Estimates, from a fitted model

# ML-estimated Young's modulus [GPa]; ML-estimated coefficient of thermal conductivity [W m⁻¹ K⁻¹]
Cu₀.₃₈Ni₀.₆₂, 187 120
W₂ZrS₈, 37.4 2.3
FeCoHf, 198 13
AlFeCu₂, 145 41
Ti₂CSe, 264 21
Lu₆Mg₂₃, 56 34
SiZr₂C, 257 29
TmPdSn₅, 76 18
Al₃Co₂C₃N₂, 267 16
FGaNi2, 117 29
MnAlPd, 127 24
DyNi₄Si, 192 24
Hf0.22Zr0.78 (P63/mmc), 104 19
Ti₀.₂Zr₀.₈B₂, 523 90
Nb₀.₄Ta₀.₆Si₀.₉₈, 297 20
Sc₁.₉Fe₀.₁Si₂O₇, 213 7.9
NdB₂, 263 30
Mn6Ni16Ge7, 135 12
Ge11Te8Se4, 50.0 1.0
Ta₀.₈Nb₀.₂B, 518 62
CrN₀.₇₉₅₄C₀.₁₇₄₆, 438 11
RbNaHfO₃, 88 1.8
Zn₀.₃₁Cd₀.₆₉S, 58 5.6
Li₀.₈Gd₀.₂, 15.8 17